These calculated values have been blurred a little, so none is exact

With approximate HSE, we obtain for Sn on Hf's site next to a vacancy of Hf in monoclinic HfO2 in P21/c (remark: the host may rearrange around Sn_Hf–v_Hf(-1); Sn_Hf–v_Hf can rearrange into a lower defect; the host may rearrange around v_Hf(-1)) a binding energy Eb (positive means attraction) for Sn_{Hf}^{0} + Vac_{Hf}^{-1} ⇌ (Sn_{Hf}–Vac_{Hf})^{-1} of 0.37 eV.